We used a machine-learned model to estimate what the named method would give for every value below; these are not calculations or measurements. Some random noise has been added.

Applied to the interface between Au (111) and C49-type TiSi2 (010) containing 4.0 atoms of B per square nanometre (remark: this method has passed no lab check, and failed one on pairs that react), ML-estimated r2SCAN+rVV10 gives the relaxed work of separation (cost per unit area of detaching the film, with the impurity on the more favourable face) as about 2.08 J/m^2.
For Bi (0001) deposited over H impurities at 3.3e14 cm⁻² on CoSi2 (110) (remark: not checked against measurements), ML-estimated r²SCAN gives the relaxed work of separation as 0.5 J/m^2.
For a layer of Cu (111) on a substrate of Mo2N (001) with a sheet density of 2.8e14 O atoms per cm² sandwiched between them (remark: this method has passed no lab check, and failed one on pairs that react), the work of adhesion (energy per area to part the interface into relaxed surfaces, leaving the impurity where the energy is lower) expected from ML-estimated r2SCAN+rVV10 is 2.3 J/m^2.
According to ML-estimated r²SCAN, the relaxed separation energy per unit area for the Sb (0001)/GaN (11-20) interface with 9.7 F atoms per square nanometre (remark: not checked against measurements) equals 0.79 J/m^2.
With exchange and correlation described by ML-estimated r²SCAN, the relaxed interfacial work of separation for AgMg (110) deposited over N at 0.44 monolayer coverage on TiSi-terminated Ti5Si3 (10-11) (remark: not checked against measurements) is 1.7 J/m^2.
Density functional theory with ML-estimated r2SCAN+rVV10 puts the work of separation (relaxed, with the impurity staying on whichever surface gives the lower energy) for the La (001)/Nb2C (01-11) interface with 3.8e14 atoms/cm² of F (remark: this method has passed no lab check, and failed one on pairs that react) at 2.2 J/m^2.
Entry for an overlayer of W (110) on Ti2N (111) with 13.5 atoms of B per square nanometre at the buried interface (remark: not checked against measurements): ML-estimated r²SCAN relaxed film-substrate work of separation = about 3.4 J/m^2.
Turning to Au (111) on YVO4 (100) with O at 2.2 atoms per nm² trapped beneath the film (remark: not checked against measurements), the ML-estimated r²SCAN relaxed work of separation (cost per unit area of detaching the film, with the impurity on the more favourable face) amounts to about 0.3 J/m^2.
Applied to the Bi (0001)/NiSi (011) interface after the addition of Ti at an areal density of 9.8 nm^-2 (remark: not checked against measurements), ML-estimated r²SCAN gives the work of separation (relaxed, with the impurity staying on whichever surface gives the lower energy) as 1.80 J/m^2.
We report the ML-estimated r2SCAN+rVV10 relaxed separation work (lower of the values for leaving the impurity on the film or on the substrate) for Si-terminated CoSi (111) covered first with 1 ML of S and then with Sb (0001) (remark: this method has passed no lab check, and failed one on pairs that react) as 0.5 J/m^2.
Question: For Al (111) in contact with LiF (001) across an interface containing 12.7 C atoms per square nanometre (remark: this method failed a lab check: a work of adhesion's change between two substrates), what is the separation energy per unit area (after relaxation, impurity kept on the side that minimizes the energy) in ML-estimated r2SCAN+rVV10? Answer: 0.2 J/m^2.
In this work, the separation energy per unit area (after relaxation, impurity kept on the side that minimizes the energy) for Pt (001) on O-terminated PdCoO2 (0001) with B at an areal density of 12.2 nm^-2 between them (remark: this method has passed no lab check, and failed one on pairs that react) at the ML-estimated r2SCAN+rVV10 level is 4.0 J/m^2.
For TiAl (101) deposited over H at a dose of 6.3e14 cm^-2 on ZrO2-terminated BaZrO3 (001) (remark: this method failed a lab check: a work of adhesion's change between two substrates), the ML-estimated r2SCAN+rVV10 relaxed work of adhesion is about 1.0 J/m^2.
The short answer is that the ML-estimated r2SCAN+rVV10 relaxed separation work for an overlayer of Mo (110) on Ru-terminated RuSi (111) with 1.0e15 C atoms per square centimetre at the buried interface (remark: this method has passed no lab check, and failed one on pairs that react) is about 3.55 J/m^2.
Q: What is the ML-estimated r²SCAN relaxed work of separation (impurity left on the energetically preferred surface) for the interface between Zn (0001) and corundum-type Al2O3 (0001) containing 1.3e15 atoms/cm² of S (remark: not checked against measurements)? A: 0.7 J/m^2.
The relaxed work of separation (cost per unit area of detaching the film, with the impurity on the more favourable face) that ML-estimated r2SCAN+rVV10 assigns to Ag (111) on SrO (001) with Zr at a dose of 6.1e14 cm^-2 where the two meet (remark: this method failed a lab check: a work of adhesion's change between two substrates) is 1.9 J/m^2.
Evaluating the interfacial work of separation for the Cu (001)/corundum-type Al2O3 (0001) stack with 3.4e14 atoms/cm² of C between the layers (remark: this method failed a lab check: a work of adhesion's change between two substrates) with ML-estimated r2SCAN+rVV10 gives about 1.0 J/m^2.
At the ML-estimated r²SCAN level, the relaxed work of separation for an interface holding N at a coverage of 0.78 ML between Fe (110) and Co-terminated CoSi (111) (remark: not checked against measurements) is 2.2 J/m^2.
